{"compound": "Rb2Ti(PO4)2", "space_group": "P-3", "method": "ML-DFT (r2SCAN)", "hole mass (along c) [m_e]": 14.7}